# Approximate values from a learned model for possibly hypothetical materials

IrPbZn<sub>2</sub> [Cmmm, No. 65]; ML-r²SCAN; transverse sound speed: 1.73 km/s
Y2Nd2Ge [Cmcm]; ML-r²SCAN; transverse sound speed: 2.18 km/s
ordered Mg<sub>0.75</sub>Hg<sub>0.25</sub>Se [P-43m, No. 215]; ML-r2SCAN+rVV10; transverse sound speed: 1.85 km/s
LaPd<sub>5</sub>Zn<sub>2</sub> [I-42m, No. 121]; ML-r²SCAN; transverse sound speed: 1.89 km/s